Formula, Space group, Method, Result
monoclinic Sr6P3O2, P2, ML-r2SCAN+rVV10, reflectivity for light of wavelength 633 nm 15.6 %
orthorhombic Ca3Sb2Ru3Pt15S, Pmm2, ML-r²SCAN, absolute spin polarisation at the Fermi level 0.7 %
triclinic scandium cobalt chromium oxide (Sc4Co3CrO12), P-1, ML-r2SCAN+U shifted to the HSE06 gap, photon energy at which the direct absorption coefficient reaches 10 μm⁻¹ 3.80 eV
orthorhombic dysprosium calcium oxide (DyCaO3), Pnma, ML-HSE06, electronic part of the polarisability (α_el) 8.5 Å³ per formula unit